Machine-learning estimates, not calculations

| Compound | Space group | System | Method | Remark | Result |
|---|---|---|---|---|---|
| wurtzite GaN | P63mc | O on N's site next to Zr on Ga's site | ML-HSE06 | - | complex binding energy with E_F at the conduction band's bottom -0.15 eV |
| beta-Ga2O3 | C2/m | Cl occupying one O site with C at an interstitial site as its nearest neighbour | ML-estimated HSE06 | shallow levels aren't counted | thermodynamic charge transition level (+2/+1) from the valence band 2.71 eV |
| α-quartz SiO2 | - | Fe on Si's site next to P on O's site | estimated HSE06 | - | binding energy (positive if they attract) (Fermi level at the conduction band's bottom) -0.64 eV |
| wurtzite AlN | P63mc | complex of gallium at an aluminum site and a carbon atom at an interstitial site | surrogate HSE06 | - | binding energy when E_F lies at mid-gap 0.1 eV |
| bixbyite In2O3 | Ia-3 | Mo-on-In substitution with W at a site normally held by In as its nearest neighbour | ML-predicted HSE06 | shallow levels aren't counted | E(+6/+5) − E_VBM 0.87 eV |
| θ-Al2O3 | - | diffusing Ru interstitials in charge state 0 | ML-r2SCAN | - | migration enthalpy 0.66 eV |
| HfZrO4 | Pc | complex of Li in place of one Hf atom and a Mn atom at an interstitial site, an ordered alloy | surrogate HSE06 | shallow levels aren't counted | -3/-4 level relative to the VBM 5.27 eV |
| zinc-blende GaAs | - | Mg at a site normally held by Ga paired with a single Cu atom replacing Ga at nearest-neighbour distance | estimated HSE06 | shallow levels aren't counted | -1/-2 ionization level above the VBM 0.43 eV |
| β-Si3N4 | - | complex of Na replacing a Si atom and a Na atom at an interstitial site | ML-HSE06 | - | binding energy of the -2 complex 2.56 eV |
| HfO2 | Pca21 | N(i) in charge state -1, polar orthorhombic | estimated r2SCAN | - | kinetic barrier to long-range diffusion 0.87 eV |
| 4H-SiC | P63mc | Li_i defect directly beside an extra N atom between lattice sites | ML-HSE06 | shallow levels aren't counted | energy of the +2/+1 transition below the conduction band bottom 2.8 eV |
| monoclinic ZrO2 | - | nearest-neighbour configuration of substitutional Al on the Zr site and the C_Zr substitutional defect | ML-HSE06 | shallow levels aren't counted | +2/+1 level relative to the VBM 0.63 eV |
| BN | F-43m | Ca hopping via vacancies, zinc-blende, on B's site, paired with a vacancy of B, charge -4 | surrogate r2SCAN | - | diffusion barrier 3.56 eV |
| diamond-cubic Ge | - | zinc in place of one germanium atom next to interstitial beryllium | ML-HSE06 | - | binding energy associated with Zn_Ge(-2) + Be_i(+2) → Zn_Ge–Be_i(0) 1.58 eV |